Machine-learning estimates, not calculations

Formula	Method	Remark	Work of separation [J m-2]
Fm-3m Ca(100) on Cmc21 WP2(010)	estimated r²SCAN+rVV10	-	2.2
cubic Au (110)/monoclinic Ta6S (001)	estimated r²SCAN+rVV10	-	4.5
P6/mmm YGa2(0001) on Pnnm Ti2Se(100)	estimated r²SCAN+rVV10	-	2.6
Sr (001) on MoN (0001)	estimated r²SCAN+rVV10	this method has passed no lab check, and failed one on pairs that react	2.5
cubic ScSb (100)/rhombohedral B13C2 (01-15)	estimated r²SCAN+rVV10	-	2
tetragonal Ti4O5 (101)/hexagonal TaS2 (0001)	estimated r²SCAN+rVV10	-	2.6
rhombohedral PdCoO2 (0001)/cubic SrHg (100)	estimated r²SCAN+rVV10	-	4.6
Pm-3m LaSn3(111) on C2/m NbAs2(20-1)	estimated r²SCAN+rVV10	-	1.6